Within ML-r²SCAN+rVV10 with HSE06 band edges, cubic YN(100) covered by monoclinic Ga₄GeO₈(20-1), lattice match 2 is found to have a VBO (Ga₄GeO₈ − YN) of -4.13 eV.
The neutral point defect Vac_{S} in ordered Ba₀.₅Sr₀.₅S in R-3m (S-rich) was studied in ML-DFT-r2SCAN, where its E_f equals 5.26 eV.
Within ML-r²SCAN+U, Ba2YCo2GaO7 in Cc is found to have a CBM effective mass of 0.73 m₀.
Ba₇MgSi₁₆ in Pbcm was studied in ML-DFT-r2SCAN, where its shear modulus equals 22.0 GPa.
an Al₀.₈₇₅Ga₀.₁₂₅As₀.₈₁₂₅P₀.₁₈₇₅/Zn₀.₀₆₂₅Mg₀.₉₃₇₅S₀.₈₁₂₅Se₀.₁₈₇₅ heterostructure, pseudomorphic on GaAs₀.₅₅P₀.₄₅(110) was studied in ML-HSE06 + SOC (remark: this method failed a lab check), where its CBO (Zn₀.₀₆₂₅Mg₀.₉₃₇₅S₀.₈₁₂₅Se₀.₁₈₇₅ − Al₀.₈₇₅Ga₀.₁₂₅As₀.₈₁₂₅P₀.₁₈₇₅) equals 0.25 eV.
Within ML-DFT-r2SCAN, CuThN₂ in R-3m is found to have a CBM effective mass of 0.84 m₀.
amorphous K59Ga41 oxide was studied in ML-DFT-r2SCAN (remark: a learned potential made the glass), where its static relative permittivity equals 9.4.
Mg₃Al₃In₃Si₃As₈P₄ in P2₁/c was studied in ML-r²SCANh, where its ε_s equals 11.9.
Within ML-DFT-r2SCAN, the (101) surface plane of HoNi₂O₂ in C2/c is found to have an electron work function of 3.79 eV.
Within ML-r²SCAN with HSE06's shift, amorphous magnesium aluminum oxide (Al/(Mg+Al) = 0.37) (remark: a learned potential made the glass; this method failed a lab check) is found to have a predicted optical band gap (Tauc) of 4.59 eV.
Within ML-DFT-r2SCAN, Hf₃VZn₈ in R3m is found to have a bulk resistivity at room temperature of 57 micro-ohm cm.
a RhPb/GaAs(001) stack was studied in ML-r²SCAN with HSE06 band edges (remark: this method failed a lab check), where its n-type SBH equals 0.75 eV.